{"compound": "BiAl₀.₇₅Sc₀.₂₅O₃/LaAl₀.₇₅Sc₀.₂₅O₃ heterojunction, coherently strained to (001)-oriented KTa₀.₂₅Sb₀.₇₅O₃", "method": "an ML model of a dielectric-dependent hybrid + spin-orbit coupling", "remark": "this method failed a lab check", "conduction band discontinuity ΔEc (positive if higher in LaAl₀.₇₅Sc₀.₂₅O₃) [eV]": 2.12}
{"compound": "potassium tantalate/LaSc₀.₇₅Y₀.₂₅O₃ heterojunction, coherently strained to (001)-oriented KNbO₃", "method": "an ML model of a dielectric-dependent hybrid + spin-orbit coupling", "remark": "this method failed a lab check", "conduction band discontinuity ΔEc (positive if higher in LaSc₀.₇₅Y₀.₂₅O₃) [eV]": 2.74}
{"compound": "LaAl₀.₅Sc₀.₅O₃/sodium antimonate heterojunction, coherently strained to (001)-oriented Ba₀.₅Pb₀.₅Hf₀.₂₅Sn₀.₇₅O₃", "method": "an ML model of a dielectric-dependent hybrid + spin-orbit coupling", "remark": "this method failed a lab check", "conduction band discontinuity ΔEc (positive if higher in NaSbO₃) [eV]": -3.98}
{"compound": "β-(In₀.₁₂₅Ga₀.₈₇₅)₂O₃/β-(Al₀.₇₅In₀.₂₅)₂O₃ heterojunction, coherently strained to (010)-oriented β-Al₀.₇₅In₀.₅Ga₀.₇₅O₃", "method": "an ML model of a dielectric-dependent hybrid + spin-orbit coupling", "remark": "this method failed a lab check", "conduction band discontinuity ΔEc (positive if higher in β-Al₁.₅In₀.₅O₃) [eV]": 1.03}
{"compound": "β-(Al₀.₂₅Ga₀.₇₅)₂O₃/β-Al₀.₂₅In₀.₂₅Ga₁.₅O₃ heterojunction, coherently strained to (001)-oriented β-Al₀.₇₅Ga₁.₂₅O₃", "method": "an ML model of a dielectric-dependent hybrid + spin-orbit coupling", "remark": "this method failed a lab check", "conduction band discontinuity ΔEc (positive if higher in β-Al₀.₂₅In₀.₂₅Ga₁.₅O₃) [eV]": -0.44}
{"compound": "NaTa0.25Nb0.75O3/SrTi0.75Ge0.25O3 on SrTiO3(001)", "method": "an ML model of a dielectric-dependent hybrid + spin-orbit coupling", "remark": "this method failed a lab check", "conduction band discontinuity ΔEc (positive if higher in SrTi₀.₇₅Ge₀.₂₅O₃) [eV]": 0.34}
{"compound": "potassium niobate/LaAl₀.₂₅Sc₀.₇₅O₃ heterojunction, coherently strained to (001)-oriented NdGaO₃", "method": "an ML model of a dielectric-dependent hybrid + spin-orbit coupling", "remark": "this method failed a lab check", "conduction band discontinuity ΔEc (positive if higher in LaAl₀.₂₅Sc₀.₇₅O₃) [eV]": 3.45}
{"compound": "potassium niobate/Ba₀.₅Sr₀.₅TiO₃ heterojunction, coherently strained to (001)-oriented GdScO₃", "method": "an ML model of a dielectric-dependent hybrid + spin-orbit coupling", "remark": "this method failed a lab check", "conduction band discontinuity ΔEc (positive if higher in Ba₀.₅Sr₀.₅TiO₃) [eV]": 0.56}